Estimates for ideal, clean interfaces

{"compound": "CuAu3(110)/Sr2NBr(10-14) interface", "method": "ML-predicted r²SCAN+rVV10", "remark": "this method failed a lab check: work of separation", "interfacial work of separation [J m⁻²]": 1.52}
{"compound": "Zr(0001) on NbB(010) (CrB structure)", "method": "ML-predicted r²SCAN+rVV10", "remark": "this method has passed no lab check, and failed one on pairs that react", "interfacial work of separation [J m⁻²]": 4.38}
{"compound": "OsAs2(101)/Cu2ZnSiTe4(001) interface", "method": "ML-predicted r²SCAN+rVV10", "interfacial work of separation [J m⁻²]": 1.11}
{"compound": "Ru(10-11)/Ni3B(011) interface", "method": "ML-predicted r²SCAN+rVV10", "interfacial work of separation [J m⁻²]": 4.82}
{"compound": "BaPd(010)/PrBr3(11-20) interface", "method": "ML-predicted r²SCAN+rVV10", "remark": "this method failed a lab check: work of separation", "interfacial work of separation [J m⁻²]": 0.48}
{"compound": "Co2MnSi(211)/Al(100) interface", "method": "ML-predicted r²SCAN+rVV10", "interfacial work of separation [J m⁻²]": 3.47}
{"compound": "Ti3AlC2(0001)/BeO(0001)B interface", "method": "ML-predicted r²SCAN+rVV10", "remark": "this method failed a lab check: work of separation", "interfacial work of separation [J m⁻²]": 2.95}
{"compound": "TiSi(001)/CuAlS2(101) interface", "method": "ML-predicted r²SCAN+rVV10", "remark": "this method failed a lab check: work of separation", "interfacial work of separation [J m⁻²]": 1.45}
{"compound": "Ta3S2(010)/Y3Ge5(011) interface", "method": "ML-predicted r²SCAN+rVV10", "interfacial work of separation [J m⁻²]": 0.83}
{"compound": "SmRh(111)/FeSe2(001) interface", "method": "ML-predicted r²SCAN+rVV10", "remark": "this method failed a lab check: work of separation", "interfacial work of separation [J m⁻²]": 2.63}
{"compound": "In(101)/TbZn(110) interface", "method": "ML-predicted r²SCAN+rVV10", "interfacial work of separation [J m⁻²]": 1.83}
{"compound": "Al(100)/Sr3P2O8(0001) interface", "method": "ML-predicted r²SCAN+rVV10", "remark": "this method failed a lab check: work of separation", "interfacial work of separation [J m⁻²]": 0.33}